Compound & Symmetry & Functional & Result \\
\hline
hafnium disulfide (0001) (P$\bar{3}$m1)/alumina(11$\bar{2}$3) (R$\bar{3}$c) junction, lattice match 2 & - & ML-r²SCAN+rVV10 with HSE06 band edges & valence offset (film less substrate) 0.29 eV \\
orthorhombic Ag$_2$ZnBr$_4$ & Pmn2$_1$ & ML-r²SCAN and r²SCAN+rVV10 & electronic permittivity 3.78 \\